Estimates, from a fitted model

For each compound: ML-estimated forbidden gap [eV]; ML-estimated formation enthalpy [eV/at.]; ML-estimated Debye characteristic temperature [kelvin]
MgNNbO2 2.7 -2.35 564
InCsS3 2.6 -0.91 167
Sr2Yb4CuSeO12 3.0 -2.88 385
MnAsTe 0.8 -0.34 221
Ti2Sr3S5F4 1.6 -2.79 334
In0.2Al0.8Sb3 0.59 -0.13 216
Ru2Pd3MnS10 0.54 -0.51 284
Al2F0.05O2.95 8.8 -3.51 982
P0.001Ge0.999 0.72 -0.02 362
RbAuCl3 [C2/m] 1.7 -1.14 132
AlMg2Te4Ag 2.4 -0.73 190
LiErGa2NiSe6 1.4 -1.04 226
FeNb0.4Ta0.6O4 1.9 -2.47 500
orthorhombic InRbTe2O8 [No. 62] 3.0 -1.45 301
hexagonal Li0.7K0.3SrCO3F [No. 187] 6.6 -2.66 392
NaNiP3C3 1.7 0.23 283
Co3S8P2 1.9 -0.48 278
BaAl2Se3.6S0.4 3.9 -1.59 230
ZnSe0.89O0.11 [F-43m] 2.3 -0.90 277
TiAsOBr7 2.1 -0.99 126
Sr3Er2P4S16 3.1 -1.33 263
Si0.9Ge0.1C 2.9 -0.33 1046
RbScAg2P2O8 3.9 -2.37 365
Al0.81Ga1.19O3 5.9 -2.76 690